Provenance: each value below was estimated by a machine-learned model emulating the named method, and none was calculated or measured. Some random noise has been added.

The ML-r²SCAN interfacial work of separation (both surfaces relaxed, impurity retained by the one that binds it more strongly) for Rh (001)/polar orthorhombic hafnia-type HfO2 (100) with 2.0e14 atoms/cm² of N between film and substrate (remark: not checked against measurements) is 0.80 J/m².
The entry for an interface between Ni3Sn4 and Ge (110) containing the S_i defect (remark: an idealized interface) records the ML-r²SCAN interface segregation energy as -2.55 eV.
Going by ML-r²SCAN, the relaxed work of separation (impurity left on the energetically preferred surface) for Pd (111) deposited over 4.0 atoms of N per square nanometre on rutile-type TiO2 (101) (remark: not checked against measurements) should be 0.2 J/m².
Next is an interface holding O impurities at 7.6e14 cm⁻² between Ir (111) and VN (001) (remark: not checked against measurements), where ML-r²SCAN puts the interfacial work of separation at about 0.52 J/m².
Note on the Au (111)/HfN (110) junction incorporating an amount of Cl equivalent to 0.50 ML (remark: this method has passed no lab check, and failed one on pairs that react): film-substrate work of separation (including relaxation, with the impurity remaining on the surface where it is more stable) with ML-r²SCAN+rVV10 is 0.4 J/m².
The ML-HSE06 number for the interstitial binding energy (relative to the existing neutral cluster and a distant neutral interstitial, positive if bound) of silicon-I containing a single Ti interstitial attached to the vacancy-centred C4V cluster is 3.91 eV.
Using ML-HSE06, we find that the pair binding energy (neutral pair from neutral constituents, isolated defects minus complex) for Pd on Ge's site next to Ru on Ge's site in diamond-cubic Ge (Fd-3m) is 0.2 eV.
Our ML-HSE06 estimate of the pairing energy (isolated defects minus complex) for neutral pair from neutral constituents for C on Ge's site next to Cu on Ge's site in zinc-blende SiGe (F-43m, an ordered alloy) is 0.03 eV.
With ML-HSE06, the association energy (neutral defects, energy cost of separating the pair) for a pair made of an Al interstitial and a substitutional Ca impurity at the Sc site in cubic scandium(III) oxide is about 6.03 eV.
With ML-HSE06, the interstitial trapping energy (energy before capture minus energy after, neutral charge states throughout) for the N interstitial trapped by a vacancy decorated with four S on adjacent substitutional sites in elemental silicon is about -1.2 eV.
For a system consisting of the defect in diamond cubic Si (Fd-3m) made by adding the Hf interstitial to the dopant-decorated vacancy Be2V (remark: all defects neutral), the ML-HSE06 interstitial-to-cluster binding energy is about 3.51 eV.
Result for a Hf vacancy adjacent to interstitial B in HfZrO4 (No. 7, an ordered alloy), ML-HSE06 level, binding energy of the complex (neutral pair from neutral constituents, positive if bound): about 9.1 eV.
For the Li_i defect sitting between the Er3Si5 film and the Ge (110) surface (remark: an idealized interface), we find the ML-r²SCAN best-site segregation energy (interface minus semiconductor interior) to be -1.24 eV.
